Estimated by a model fitted to DFT

## SrRuO3(010) with a HoTe(100) overlayer
estimated r²SCAN+rVV10 results
interface separation energy: 3.39 J/m^2

## Cu(111) with an IrSi(101) overlayer
estimated r²SCAN+rVV10 results
interface separation energy: 3.49 J/m^2